These calculated values have been blurred a little, so none is exact.

Result for H as an interstitial at the interface of Al0.25Ga0.75As on GaAs(001) (0.78×10¹⁴ per cm²), approximate DFT (r2SCAN) level, segregation energy E$_{seg}$ from the Al$_{0.25}$Ga$_{0.75}$As interior: about 0.00 eV.
Note on the Sc-for-Al or Sc-for-In substitution at the heterointerface of In$_{0.5}$Al$_{0.5}$As on (001)-oriented InP (1.43 × 10¹⁴ atoms per square centimeter): segregation energy E$_{seg}$ from the InP interior with approximate DFT (r2SCAN) is about 0.00 eV.
With approximate DFT (r2SCAN), the segregation energy from bulk Si for an interstitial Cu atom at the Si$_{0.75}$Ge$_{0.25}$-on-Si(110) interface (0.6 × 10¹⁴ atoms per square centimeter) (remark: the alloy is an ordered stand-in) is 0.02 eV.
Modelling Cd substituting for Al, Ga or In at the In$_{0.5}$Al$_{0.5}$As/In$_{0.5}$Ga$_{0.5}$As(001) interface (1.44 × 10¹⁴ atoms per square centimeter) with approximate DFT (r2SCAN), one finds that the segregation energy E$_{seg}$ from the In$_{0.5}$Al$_{0.5}$As interior is about -0.2 eV.
[approximate hybrid DFT (HSE06)] The segregation energy E$_{seg}$ from the Al$_{0.5}$Ga$_{0.5}$As interior for substitutional Sb on the As site at the Al$_{0.5}$Ga$_{0.5}$As/GaAs(001) interface (1.56 × 10¹⁴ atoms per square centimeter) is -0.15 eV.
Using approximate DFT (r2SCAN), we find that the segregation energy from bulk Si for O as an interstitial at the interface of Si0.75Ge0.25 on Si(001) (1.69×10¹⁴ per cm²) (remark: the alloy is an ordered stand-in; a nearly equal site gives another shift) is -0.02 eV.
Within approximate hybrid DFT (HSE06), the segregation energy E$_{seg}$ from the Al$_{0.25}$Ga$_{0.75}$As interior for substitutional N on the As site at the Al$_{0.25}$Ga$_{0.75}$As/GaAs(001) interface (1.56 × 10¹⁴ atoms per square centimeter) comes to -0.04 eV.
Based on approximate DFT (r2SCAN), the segregation energy E$_{seg}$ from the InP interior for the Si-for-Al or Si-for-In substitution at the heterointerface of In$_{0.5}$Al$_{0.5}$As on (001)-oriented InP (0.72 × 10¹⁴ atoms per square centimeter) is estimated at -0.06 eV.
For the Mg-for-Al or Mg-for-Ga substitution at the heterointerface of Al$_{0.25}$Ga$_{0.75}$N on (0001)-oriented GaN (2.85 × 10¹⁴ atoms per square centimeter), approximate hybrid DFT (HSE06) gives the segregation energy E$_{seg}$ from the GaN interior as -0.02 eV.
What does approximate DFT (r2SCAN) give for the segregation energy from bulk Ge of P in place of Ge at the interface of GaAs on Ge(110) (1.46×10¹⁴ per cm²)? about -0.19 eV.
Modelling zinc replacing germanium or silicon at the interface between the Ge layer and the Si$_{0.25}$Ge$_{0.75}$(001) substrate (1.59 × 10¹⁴ atoms per square centimeter) (remark: the alloy is an ordered stand-in) with approximate DFT (r2SCAN), one finds that the segregation energy from bulk Ge is about 0.07 eV.
As for F_i at the Ge/Si(001) heterointerface (0.84 × 10¹⁴ atoms per square centimeter), the segregation energy from bulk Ge with approximate DFT (r2SCAN) comes out at about 0.01 eV.
What does approximate DFT (r2SCAN) give for the segregation energy from bulk Si of gallium substituted for germanium or silicon at the interface of Si$_{0.75}$Ge$_{0.25}$ grown on Si(001) (0.84 × 10¹⁴ atoms per square centimeter) (remark: the alloy is an ordered stand-in)? about -0.19 eV.
Approximate DFT (r2SCAN) | tellurium substituted for germanium or silicon at the interface of Si$_{0.5}$Ge$_{0.5}$ grown on Si(111) (1.95 × 10¹⁴ atoms per square centimeter) (remark: the alloy is an ordered stand-in) | segregation energy E$_{seg}$ from the Si$_{0.5}$Ge$_{0.5}$ interior | about -0.17 eV
For beryllium replacing germanium or silicon at the interface of Si$_{0.5}$Ge$_{0.5}$ grown on (001)-oriented germanium (1.55 × 10¹⁴ atoms per square centimeter) (remark: the alloy is an ordered stand-in), the segregation energy E$_{seg}$ from the Si$_{0.5}$Ge$_{0.5}$ interior expected from approximate hybrid DFT (HSE06) is -0.50 eV.
